K deposited on Ge(100) by ML-r2SCAN -> specific interface energy γ_i 0.04 J m⁻²
Cu₂As deposited on ZnS(001) by ML-r2SCAN -> specific interface energy γ_i 0.64 J m⁻²
PdIn on β-Ga2O3(010) by ML-r2SCAN -> specific interface energy γ_i 1.54 J m⁻²
ZrPd₃ deposited on AlSb(001) by ML-r2SCAN -> specific interface energy γ_i 0.63 J m⁻²
ZrH deposited on Si(100) by ML-r2SCAN -> specific interface energy γ_i -0.25 J m⁻²
Au₃Cu deposited on GaN(0001) by ML-r2SCAN -> specific interface energy γ_i 1.23 J m⁻²
PdSn deposited on 6H-SiC(0001̄) by ML-r2SCAN -> specific interface energy γ_i 1.68 J m⁻²
HfSi₂ deposited on GaP(110) by ML-r2SCAN -> specific interface energy γ_i 0.66 J m⁻²
ZrMo2 on AlN(10-10) by ML-r2SCAN -> specific interface energy γ_i 2.07 J m⁻²
Hf₂Pd deposited on GaP(110) by ML-r2SCAN -> specific interface energy γ_i 0.09 J m⁻²
Ti₂AlN deposited on GaN(0001̄) by ML-r2SCAN -> specific interface energy γ_i -1.85 J m⁻²
YZn₁₂ deposited on InP(100) by ML-r2SCAN -> specific interface energy γ_i 0.50 J m⁻²